Estimated by a model fitted to DFT

ML-estimated r²SCAN+rVV10 predicts that C(111) [Fd-3m] covered by ThS2(001) [Pnma] has a work of interfacial separation of 2.52 J m⁻².
ML-estimated r²SCAN+rVV10 predicts that ScB12(111) [Fm-3m] covered by CuSe2(101) [Pnnm] has a work of interfacial separation of 1.99 J m⁻².
ML-estimated r²SCAN+rVV10 gives MoO2(100) [P4_2/mnm] covered by La(100) [Fm-3m] a work of interfacial separation of 3.31 J m⁻².
ML-estimated r²SCAN+rVV10 predicts that P63/mmc Zr(10-11) on P63/mmc Hf(10-11) has a work of interfacial separation of 4.08 J m⁻².